ML estimates for known or invented materials (not simulated directly):

With ML-r²SCAN+rVV10 and r²SCAN, we obtain for rhombohedral Ba₃Na₂HfMgS₂₅ (space group R3m, #160) a Fröhlich polaron constant α of conduction electrons of 3.21. Calculations on trigonal FeSnAs₂ (space group P3̄m1, #164) with ML-r2SCAN meta-GGA yield a real relative permittivity (n² − k²) at 633 nm of -1.2. Calculations on monoclinic SrCaZnAl₂N₄ (space group P2/m, #10) with ML-HSE06 hybrid DFT yield an estimated minimum vertical gap between the valence and conduction bands of 3.29 eV. With ML-r2SCAN meta-GGA, we obtain for monoclinic RuW₂₃H₄₈ (space group C2, #5) an E_coh per atom of 4.21 eV atom⁻¹.